Estimated by a model fitted to DFT

Formula, Functional, Remark, Work of separation W_sep [J m⁻²]
GaP(110) [F4̄3m]/ScF₃(110) [Pm3̄m] interface, ML-estimated r²SCAN+rVV10, -, 0.93
Pt3Sn(111) on Ti-ended Ti3SiC2(0001) (312 MAX structure), ML-estimated r²SCAN+rVV10, "this method has passed no lab check, and failed one on pairs that react", 5.01
Al(111) [Fm3̄m]/Pb₂ZrTiO₆(110) [I4mm] [perovskite (100)] interface, ML-estimated r²SCAN+rVV10, this method failed a lab check: work of separation, 1.19
Fd-3m Si(100) on I-4 ZnAl2Se4(001), ML-estimated r²SCAN+rVV10, -, 0.94
TaAs₂(201̄) [C2/m]/Rb₂PtCl₆(100) [Fm3̄m] interface, ML-estimated r²SCAN+rVV10, this method failed a lab check: work of separation, 0.3
Im-3m Ra(110) on Pnma NiGe(101), ML-estimated r²SCAN+rVV10, -, 1.82
Cmcm ZrGe2(001) on P-6m2 GaSe(0001), ML-estimated r²SCAN+rVV10, this method failed a lab check: work of separation, 0.44
ZrGeTe₄(010) [Cmc2₁]/Si(110) [Fd3̄m] interface, ML-estimated r²SCAN+rVV10, -, 0.84